Estimates, from a fitted model

# ML-estimated Poisson's ratio; ML-estimated bulk modulus [GPa]
Ca$_{3}$Bi$_{0.41}$Pb$_{0.59}$N 0.19 60
Mg$_{2}$Ti 0.25 59
Au$_{2}$Ta 0.35 194
Cu$_{2}$Ga$_{0.14}$Ge$_{0.86}$Se$_{3}$ (Imm2) 0.28 48.5
Al$_{6}$Ca 0.28 66
HfNb$_{2}$ 0.40 140
NPt$_{4}$ (Pm$\bar{3}$m) 0.38 249
In$_{2.025}$Sc$_{0.06}$S$_{3}$ 0.33 61
Ti$_{0.9}$Hf$_{0.1}$C$_{0.91}$ 0.18 239
GdZn$_{2}$Zr$_{4}$ 0.29 83
CoNTi$_{3}$ 0.27 189
Li0.6Nb0.4 0.30 43.1
B$_{3}$Mn$_{2}$ 0.22 220
Ti3H8C13 0.30 28.9
Sn$_{0.001}$Sb$_{0.999}$ 0.25 39.7
Al$_{2}$F$_{7}$Na 0.25 77
Cu$_{2}$Ga$_{0.09}$Ge$_{0.91}$Se$_{3}$ (Imm2) 0.27 47.7